- hexagonal Ge (P6_3/mmc, hexagonal), dilute Nb dopant: ML-r2SCAN+rVV10 solution energy referenced to the solute's elemental chemical potential 1.55 eV
- tetragonal ThCu2Ge2 (I4/mmm, tetragonal), (211) surface: ML-DFT (PBEsol) γ_surf 1.26 J/m²
- orthorhombic Li3Be3As2P (Cmcm, orthorhombic): ML-DFT (r2SCAN) high-frequency dielectric constant 7.83
- orthorhombic BaPm2FeO5 (Immm, orthorhombic): ML-r2SCAN+U hole mass 9.5 m_0
- triclinic Sr3LaCu2Ta2O12 (P1, triclinic), (1-21) surface: ML-DFT (r2SCAN) γ_surf 1.15 J/m²
- orthorhombic Sc2MoO6 (Pbcn, orthorhombic): ML-r2SCAN+rVV10 estimated E_gap 2.81 eV
- orthorhombic Y2La3 (Cmcm, orthorhombic), (010) surface: ML-DFT (r2SCAN) ΔE_NH3* (r2SCAN) -0.90 eV
- amorphous Sr0.41Si0.32Al0.14Sc0.13O1.455: ML-DFT (r2SCAN) (remark: a learned potential made the glass) formation energy per atom -3.25 eV/atom
- In0.6875Ga0.3125As/In0.1875Al0.8125As0.75Sb0.25 heterojunction, pseudomorphic on GaAs(001): ML-HSE06 with spin–orbit coupling (remark: this method failed a lab check) barrier height for holes going from In0.6875Ga0.3125As to In0.1875Al0.8125As0.75Sb0.25 0.14 eV
- InGaP2(001) [zincblende (100)]/KI(100) heterojunction: ML-r2SCAN+rVV10 with HSE06 band edges barrier height for holes going from InGaP2 to KI 1.72 eV
- hexagonal YPt2Mg3 (P6/mmm, hexagonal): ML-DFT (r2SCAN) modulus of rigidity 37.2 GPa
- film of Nb3Se4 on Ga2AsSb(110): ML-DFT (r2SCAN) interface energy per unit area 0.68 J/m²